Estimates, from a fitted model

# ML-estimated band gap [electron-volts]; ML-estimated Debye characteristic temperature [kelvin]
Ge1 La1 S4 Tl1 is 2.7 210
Ag1 As1 Li2 Se4 is 1.4 200
SnS1.55Se0.45 is 1.9 220
F1 Sr1 Te1 Zn1 [P4/nmm] is 2.3 220
Bi1.3Sb0.7Se3 is 0.75 170
Cd1 Dy1 Rb1 Te3 is 1.8 140
Ca6In3N7 is 1.7 410
KAs3Sn2O12 [R-3c] is 3.8 380
Cd1 Li2 Se4 Si1 is 2.8 230
Sb1.8Bi0.24O0.15S2.81 is 1.5 210
B1 Ba3 C1 Cl2 N1 is 2.2 210
Cl3 O12 Sm1 is 7.5 290
Ge2 Mg3 Na2 S8 is 3.3 310
Li4 Ni1 S6 Sc2 is 1.7 420
Al0.85Ga0.15P0.7Sb0.3 is 1.8 400
Sb0.4Bi1.6Se3 is 0.60 170